Estimates, from a fitted model

For each compound: ML-estimated energy gap [eV]; ML-estimated bulk modulus [gigapascals]; ML-estimated melting point [K]; ML-estimated formation enthalpy [eV/atom]
RbErS1.98Se0.02 is 3.86, 48.0, 1870, -2.1
Gd0.87Eu0.13H3O3 is 5.46, 70, 951, -2.1
BaCs2Zr0.95B0.05S4 is 3.25, 23.9, 1462, -1.9
Ge0.02H9C4N0.98 is 6.12, 10.0, 292, -0.11
La(InSe2)3 is 1.06, 49.6, 1258, -1.1
Li0.27Cu1.73ZnGeS4 is 2.15, 79, 1253, -0.63
Bi2Sb2PbO9 is 2.84, 101, 1367, -1.5
Cu3NbS3.97Se0.03 is 2.58, 43.0, 1422, -0.71
TlAgS2 is 1.31, 45.5, 885, -0.19
Er4GaBiS9 is 1.99, 71, 1550, -1.7
K2CuI3H is 3.66, 13.4, 568, -1.0
BaSr2As2 is 1.63, 31.2, 1653, -1.3
Mn2(OH)3F is 5.11, 61, 979, -1.8
CaGeP2 is 1.80, 55, 1313, -0.66
Bi13S17Cl3 is 1.17, 36.9, 1019, -0.43
Bi4Ge1.38Si1.62O12 is 3.87, 73, 1350, -1.9